Rough figures, taken from calculations and perturbed at random.

Note on Cr$_\text{i}$ diffusion in orthorhombic YF$_{3}$ (Pnma, triply positive, unpaired electrons: 3) (remark: The lowest form's or the saddle's largest moves, in the smaller cell and then in HSE06, add up to over 0.8 Å, so HSE06's value is less sure): upper bound on the migration barrier (in all three dimensions) with approximate r2SCAN meta-GGA is 2.78 eV.
For Ga$_\text{i}$ diffusion in rhombohedral YOF (R$\bar{3}$m, triply positive) (remark: In r2SCAN a form with the displaced host atom further from the guest, or the host further rearranged, lies up to 0.4 eV below the lowest compact form; In r2SCAN the search met a form with two or more host atoms on other elements' sites, 2.1 eV under the path's top), we find the approximate r2SCAN meta-GGA upper bound on the migration barrier (in all three dimensions) to be about 3.50 eV.
For Sn migration by the interstitial mechanism in Ga2O3 (C2/m, β-phase, charge +2), we find the approximate r2SCAN meta-GGA upper bound on the migration barrier (within the (0 0 1) plane) to be about 1.7 eV.
Going by approximate r2SCAN meta-GGA, the upper bound on the migration barrier (in all three dimensions) for N$_\text{i}$ diffusion in θ-Al$_{2}$O$_{3}$ (C2/m, singly negative) should be 2.94 eV.
